Estimates, from a fitted model

# ML-estimated hardness [HV]; ML-estimated volume per atom [Å³]
LaGe2Ir0.4Au1.6 is 331 19.91
Li4Ce3Sn4 intermetallic is 319 24.0
zirconium aluminum silicide Zr5Al2.11Si0.89 is 906 19.94
cobalt carbide Co7C3 is 995 9.25
V5GaCo2 is 831 13.02
zirconium molybdenum carbide Zr5MoC6 is 2682 12.47
R-3m SnSb2Te2S2 is 81 28.0
HfPtNi4 intermetallic is 578 12.78
chromium tungsten nitride Cr0.4W0.6N0.94 is 2088 9.70
Fe2W3 intermetallic is 1563 13.81
Cmcm SiBW is 2128 11.23
Mg2Zn intermetallic is 262 19.33
Ca4In20Ni11 intermetallic is 432 19.64
terbium gadolinium nitride Tb0.95Gd0.05N is 1294 15.06
Ni4.84Co1.16 intermetallic is 121 10.92
DyRuMg intermetallic is 352 20.7